In place of calculations or measurements, all entries below give a machine-learned model's estimate of what the named method would yield. Some random noise has been added.

Within the ML-predicted HSE06 approximation, the binding energy (cost of moving the two defects far apart, all species neutral) for wurtzite BeO containing one Na atom in an interstitial position and an extra O atom between lattice sites as nearest neighbours takes the value about 4.8 eV.
At the ML-predicted HSE06 level, the complex binding energy (sum of the two neutral formation energies minus that of the neutral pair) for the Mn_Ge substitutional defect next to the Re-on-Ge substitution in germanium is 1.89 eV.
[ML-predicted HSE06] The pairing energy (isolated neutral defects minus neutral pair, positive if bound) for the 1NN complex of interstitial Ru with the Cu-on-Si substitution in HfSiO4 is 6.1 eV.
At the ML-predicted r2SCAN+rVV10 level, the relaxed adhesion energy (work per area to split the interface, minimized over which surface keeps the impurity) for a film of Ta(110) on molybdenum disilicide-type MoSi2(001) with F at a coverage of 0.50 ML at the interface (remark: this method has passed no lab check, and failed one on pairs that react) is 1.21 J/m².
When the NiSi/SiGe(001) interface with a single O interstitial (remark: an idealized interface) is treated with ML-predicted r2SCAN, the best-site segregation energy is -1.91 eV.
For reference, the ML-predicted HSE06 neutral-state binding energy for one C atom in place of a host O atom directly beside the Pt_Sc substitutional defect in Sc2O3 is about 1.6 eV.
Here the total binding energy (energy released on assembling the neutral cluster from isolated neutral defects) for a dopant-vacancy complex of composition MgC3V in germanium is given by ML-predicted HSE06 as about 2.8 eV.
Note that the ML-predicted HSE06 pair stabilization energy (energy saved by combining two neutral defects into a neutral complex) for Se substituting for S directly beside a vacant Mo site in bulk 2H-MoS2 is -0.2 eV.
The entry for Tl(0001) bonded to TaN-ended TaN(11-21) (ε-TaN structure) with an amount of H equivalent to 1.40 ML in between (remark: this method has passed no lab check, and failed one on pairs that react) records the ML-predicted r2SCAN+rVV10 relaxed separation work (lower of the values for leaving the impurity on the film or on the substrate) as about 0.5 J/m2.
For the interface between W(110) and rock salt-type ZrC(001) containing F at an areal density of 13.6 nm^-2 (remark: this method has passed no lab check, and failed one on pairs that react), the interfacial work of separation (both surfaces relaxed, impurity retained by the one that binds it more strongly) expected from ML-predicted r2SCAN+rVV10 is 1.4 J/m2.
What does ML-predicted r2SCAN give for the interfacial work of separation of an overlayer of Cu(111) on B-ended aluminium diboride-type MgB2(10-14) with 8.7e14 atoms/cm² of H at the buried interface (remark: not checked against measurements)? 1.35 J/m2.
The ML-predicted HSE06 data give the neutral complex binding energy for Pd occupying one Si site with a single F atom replacing Ge as its nearest neighbour in SiGe (F-43m) as 2.7 eV.
Modelling a pair of adjacent defects in 4H-SiC comprising the Pd_i defect and the Ti_i defect with ML-predicted HSE06, one finds that the binding energy (cost of moving the two defects far apart, all species neutral) is about 2.4 eV.
